the SiGe (40.625% Ge)/SiGe (3.125% Ge) heterojunction on a (110) Si substrate was studied in ML-HSE06 + spin-orbit coupling (remark: this method failed a lab check), where its ΔEv (Si₀.₅₉₃₇₅Ge₀.₄₀₆₂₅ relative to Si₀.₉₆₈₇₅Ge₀.₀₃₁₂₅) equals 0.4 eV.